Output of a DFT surrogate for materials that may not exist (not first-principles results):

| Formula | Symmetry | Method | Result |
|---|---|---|---|
| Hf2GeSiO8 | No. 82 | ML-HSE | static dielectric constant 15.1 |
| Mn2SiO4 (dimanganese silicate) | No. 148 | ML-r²SCAN | shear modulus 27.9 GPa |
| Ga2Ba(105) surface | No. 141 | ML-r²SCAN | adsorption energy of F by r2SCAN -2.44 eV |
| Mn23W6 | No. 121 | ML-r²SCAN | formation energy 0.16 eV per atom |